Estimated by a model fitted to DFT

Formula	Functional	Remark	Result
Cr2AlC(0001)/BaAg5(0001)	surrogate r2SCAN+rVV10	-	interface separation energy 3.1 J m⁻²
Zr2Ni(101)/CoSi2(110)	surrogate r2SCAN+rVV10	-	interface separation energy 4 J m⁻²
P6322 Ni3N(0001) on Fm-3m LaH2(111)	surrogate r2SCAN+rVV10	-	interface separation energy 2.9 J m⁻²
Sb(0001) coating on Ti-terminated Ti2SC(0001)	surrogate r2SCAN+rVV10	this method has passed no lab check, and failed one on pairs that react	work of interfacial separation per unit area 2.3 J m⁻²
YSb(100)/hexagonal NbN(10-10)	surrogate r2SCAN+rVV10	-	interface separation energy 1.1 J m⁻²
LaSn3(110)/WB(001)	surrogate r2SCAN+rVV10	-	interface separation energy 2.1 J m⁻²
cubic La(111)/rhombohedral Ga2O3(0001)	surrogate r2SCAN+rVV10	this method failed a lab check: work of separation	interface separation energy 2.6 J m⁻²
ErAuSn(110)/Sb2Se3(100)	surrogate r2SCAN+rVV10	-	interface separation energy 1.4 J m⁻²
Pm-3n Nb3Te(110) on Pnma LaGaO3(100)	surrogate r2SCAN+rVV10	this method failed a lab check: work of separation	interface separation energy 2.8 J m⁻²
Sn(100)/Mg3Sb2(10-11)	surrogate r2SCAN+rVV10	this method failed a lab check: work of separation	interface separation energy 0.6 J m⁻²
Cs2S3(010)/La3TaO7(100)	surrogate r2SCAN+rVV10	-	interface separation energy 1 J m⁻²
CdGeAs2(110)/LaScO3(100)	surrogate r2SCAN+rVV10	-	interface separation energy 1.1 J m⁻²
P6/mmm NbAu2(10-10) on Immm Li2PdO2(011)	surrogate r2SCAN+rVV10	this method failed a lab check: work of separation	interface separation energy 3 J m⁻²
YAg(111)/ZrSi(001)	surrogate r2SCAN+rVV10	-	interface separation energy 2.2 J m⁻²
Nb3B4(001)/ZrSi(111)	surrogate r2SCAN+rVV10	-	interface separation energy 3.7 J m⁻²
Fm-3m Al(111) on Pnnm CrB4(001)	surrogate r2SCAN+rVV10	-	interface separation energy 3.2 J m⁻²
P42/nmc Nb4O5(201) on P63/mmc Al5C3N(0001)	surrogate r2SCAN+rVV10	this method failed a lab check: work of separation	interface separation energy 2.4 J m⁻²
I-4 Ti3Ge(110) on Pm-3m HfRu(110)	surrogate r2SCAN+rVV10	-	interface separation energy 3.5 J m⁻²
TiSb2(112)/NiSi2(110)	surrogate r2SCAN+rVV10	-	interface separation energy 1.5 J m⁻²
NbB(010)/monoclinic HfO2(10-1)	surrogate r2SCAN+rVV10	this method failed a lab check: work of separation	interface separation energy 2.5 J m⁻²
ZnGa2O4(100)/SrO(100)	surrogate r2SCAN+rVV10	-	interface separation energy 1.2 J m⁻²
Cmcm CaPtO3(001) on Fm-3m NaI(100)	surrogate r2SCAN+rVV10	-	interface separation energy 0.8 J m⁻²
Ge(100)/cubic CsPbBr3(100)	surrogate r2SCAN+rVV10	-	interface separation energy 0.5 J m⁻²
Rh(111) coating on graphite-structured C(0001)	surrogate r2SCAN+rVV10	this method failed its lab check	work of interfacial separation per unit area 0.8 J m⁻²
NbP(103)/ferroelectric orthorhombic ZrO2(110)	surrogate r2SCAN+rVV10	this method failed a lab check: work of separation	interface separation energy 1.5 J m⁻²
HfGe2(021)/VIr3(100)	surrogate r2SCAN+rVV10	-	interface separation energy 4.3 J m⁻²
ZrAl3(101)/Ti3Se4(10-10)	surrogate r2SCAN+rVV10	-	interface separation energy 1.7 J m⁻²
BiInO3(100)/Lu2Ti2O7(110)	surrogate r2SCAN+rVV10	-	interface separation energy 1.2 J m⁻²
I4/mcm Mo5Si3(101) on Fm-3m SrO(100)	surrogate r2SCAN+rVV10	this method failed a lab check: work of separation	interface separation energy 1.3 J m⁻²
Pm-3m TmIn3(100) on Pnma SrY2O4(001)	surrogate r2SCAN+rVV10	this method failed a lab check: work of separation	interface separation energy 1.2 J m⁻²
Bi2Ir2O7(110)/Pd7Se4(010)	surrogate r2SCAN+rVV10	-	interface separation energy 2 J m⁻²
Cd(0001)/K2Pt(110)	surrogate r2SCAN+rVV10	this method failed a lab check: work of separation	interface separation energy 1 J m⁻²